Machine-learning estimates, not calculations

{"compound": "film of ThN(111) on rhombohedral Ga2O3(0001)", "method": "estimated r2SCAN+rVV10", "remark": "this method failed a lab check: work of separation", "work of separation [J/m²]": 2.91}
{"compound": "Ni(111)–Si-terminated W5Si3-type Mo5Si3(110) interface", "method": "estimated r2SCAN+rVV10", "remark": "this method has passed no lab check, and failed one on pairs that react", "work of separation [J/m²]": 4.47}
{"compound": "film of TbMg(110) on Ca3SiO(100)", "method": "estimated r2SCAN+rVV10", "remark": "this method failed a lab check: work of separation", "work of separation [J/m²]": 1.03}
{"compound": "film of Nb(100) on YZn(111)", "method": "estimated r2SCAN+rVV10", "work of separation [J/m²]": 3}
{"compound": "film of LiZn(111) on PdGe(011)", "method": "estimated r2SCAN+rVV10", "work of separation [J/m²]": 1.89}
{"compound": "film of AuSn(0001) on La2GeI2(0001)", "method": "estimated r2SCAN+rVV10", "remark": "this method failed a lab check: work of separation", "work of separation [J/m²]": 0.33}
{"compound": "film of MoP(10-10) on TiW(111) [bcc (111)]", "method": "estimated r2SCAN+rVV10", "work of separation [J/m²]": 4.17}
{"compound": "film of TaSi2(10-10) on trigonal SiO2(10-11)", "method": "estimated r2SCAN+rVV10", "remark": "this method failed a lab check: work of separation", "work of separation [J/m²]": 2.77}
{"compound": "film of Li2CeP2(0001) on AgYTe2(101)", "method": "estimated r2SCAN+rVV10", "work of separation [J/m²]": 0.5}
{"compound": "film of Ti2N(110) on Ta2AlC(0001)", "method": "estimated r2SCAN+rVV10", "work of separation [J/m²]": 4.2}
{"compound": "film of VB2(10-11) on cubic TaN(100)", "method": "estimated r2SCAN+rVV10", "work of separation [J/m²]": 2.98}
{"compound": "Ir(001)–scheelite-type SrMoO4(001) interface", "method": "estimated r2SCAN+rVV10", "remark": "this method failed a lab check: a work of adhesion's change between two substrates", "work of separation [J/m²]": 0.94}
{"compound": "C2/m Nb2Se(001) on Pm-3m ThRh3(110)", "method": "estimated r2SCAN+rVV10", "work of separation [J/m²]": 2.66}
{"compound": "film of Rh2P(100) on PrScO3(001)", "method": "estimated r2SCAN+rVV10", "remark": "this method failed a lab check: work of separation", "work of separation [J/m²]": 2.1}
{"compound": "film of Mo3B2(110) on CaCd2Sb2(01-11)", "method": "estimated r2SCAN+rVV10", "remark": "this method failed a lab check: work of separation", "work of separation [J/m²]": 2.46}
{"compound": "film of Cu2SnTe3(010) on MgS(100)", "method": "estimated r2SCAN+rVV10", "remark": "this method failed a lab check: work of separation", "work of separation [J/m²]": 0.27}